Rough figures, taken from calculations and perturbed at random.

For the pair binding energy (energy cost of separating the pair) for (N_{O}–H_{i})^2+ formed from N_{O}^+ + H_{i}^+ for the H–N complex (H_{i}–N_{O}) in hexagonal lanthanum(III) oxide (remark: the host may rearrange around N_O–H_i(+2); the host may rearrange around N_O(+1)), the approximate PBE0 value is 0.84 eV.
Property: pair binding energy (energy cost of separating the pair) for (S_{As}–V_{Ga})^0 formed from S_{As}^+ + V_{Ga}^-; system: S on As's site next to a vacancy of Ga in CuAu-I ordered InGaAs2 (P-4m2, an ordered alloy) (remark: S_As–v_Ga(0) may not be converged; v_Ga can rearrange into a lower defect); approximate HSE06 value: about 0.5 eV.
The approximate HSE06 number for the pair binding energy (energy cost of separating the pair) for (Ge_{Si}–F_{i})^+ formed from Ge_{Si}^0 + F_{i}^+ of the F–Ge complex (F_{i}–Ge_{Si}) in diamond cubic elemental silicon is -0.2 eV.
The approximate HSE06 pair binding energy (energy cost of separating the pair) for (Ge_{Si}–H_{i})^+ formed from Ge_{Si}^0 + H_{i}^+ for the H–Ge complex (H_{i}–Ge_{Si}) in diamond cubic elemental silicon (Fd-3m, cubic) is about -0.10 eV.
According to approximate HSE06, the pair binding energy (energy cost of separating the pair) for (S_{O}–Sn_{Si})^- formed from S_{O}^0 + Sn_{Si}^- for the Sn–S complex (Sn_{Si}–S_{O}) in quartz (silicon(IV) oxide) (P3221, trigonal) (remark: the host may rearrange around S_O–Sn_Si(-1)) equals about 0.87 eV.
